{"compound": "ScIn3 on In2AsP(001)", "method": "ML-r²SCAN with HSE06 band edges", "remark": "this method failed a lab check", "n-type barrier height [eV]": -0.36}
{"compound": "Ti₃SiC₂–c-BN (110) interface", "method": "ML-r²SCAN with HSE06 band edges", "remark": "this method failed a lab check", "n-type barrier height [eV]": 3.29}